Surrogate-model predictions

* zinc-blende GaAs, +1 state of diffusing Nb interstitials: ML-estimated r2SCAN hopping barrier for long-range diffusion 1.48 eV
* germanium, Sb_Ge bound to a nearest-neighbour Ge vacancy carrying total charge -1: surrogate r2SCAN migration barrier 0.91 eV